| Crystal | Symmetry | Theory | mh* [m_e] |
|---|---|---|---|
| CuZnF5 | P21/c | ML-r²SCAN | 6.9 |
| BeZn3Ge2N4O2 | P63mc | ML-r²SCAN | 1.43 |